Estimates, from a fitted model

# ML-estimated ε_0; ML-estimated total thermal conductivity [W/(cm K)]; ML-estimated bulk modulus [GPa]
Ba₂TbTa₀.₀₂Nb₀.₉₈Ce₀.₀₁₈O₆.₀₄ is 41 0.024 144
SnIBr (Pnma) is 31 0.0065 18.8
Co₃Ta₂CuO₉ is 18 0.025 164
Rb3W2BrO7 is 7.0 0.010 25.1
Tl2Se3 (Ia-3) is 29 0.0052 22.7
Cd₂O is 16 0.14 71
TbSiCl₃ is 8 0.009 22.6
YSbO₄ (C2/c) is 13 0.052 161